Estimated by a model fitted to DFT

compound; space group; system; functional; remark; result
Al2O3; R-3c; Si_i [-2], corundum; estimated r2SCAN; -; activation energy for migration 1.85 eV
monoclinic ZrO2; P21/c; substitutional Fe on the Zr site in the first coordination shell of substitutional Mg on the Zr site; estimated HSE06; -; pair binding energy for a Fermi level at the conduction band's bottom -0.6 eV
4H-SiC; P63mc; B on the C site next to an extra, interstitial N atom; ML-HSE06; -; binding energy (positive if they attract) (B_C(0) + N_i(+2) → B_C–N_i(+2)) 3.44 eV
β-Ga2O3; C2/m; Sn on the Ga sublattice next to the La-on-Ga substitution; ML-predicted HSE06; -; fixed-charge binding energy (q = +1) -0.02 eV
ZnO; -; H interstitial in the -1 charge state, wurtzite; ML-estimated HSE06; -; migration barrier 1.17 eV
orthorhombic Si2N2O; -; Fe on Si's site next to interstitial Ni; ML-HSE06; -; binding energy of the pair in charge state +1 1.38 eV
monoclinic HfO2; -; complex of a B atom occupying a Hf site and N in place of one O atom; surrogate HSE06; shallow levels aren't counted; E(+5/+4) − E_VBM 0.49 eV
bulk hexagonal BN; -; carbon atom at an interstitial site next to a Mn_i interstitial; estimated HSE06; -; binding energy of the pair in charge state 0 4.05 eV
hexagonal GaN; -; nearest-neighbour configuration of Sn on the Ga sublattice and P substituting for N; ML-estimated HSE06; -; binding energy (positive if they attract) (Fermi level at the valence band's top) -0.23 eV
alpha-quartz SiO2; P3221; Si at an interstitial site paired with the Cd_Si substitutional defect at nearest-neighbour distance; surrogate HSE06; -; binding energy of the complex formed via Cd_Si(-2) + Si_i(0) → Cd_Si–Si_i(-2) 1.36 eV
bixbyite Y2O3; -; Ti_Y-Zr_Y pair; estimated HSE06; -; pair binding energy (Ti_Y(-1) + Zr_Y(-1) → Ti_Y–Zr_Y(-2)) 0.07 eV
rutile SnO2; -; nearest-neighbor pair of an extra, interstitial Fe atom and Zn replacing a Sn atom; ML-HSE06; -; binding energy (positive if they attract) (Zn_Sn(0) + Fe_i(+2) → Zn_Sn–Fe_i(+2)) 2.54 eV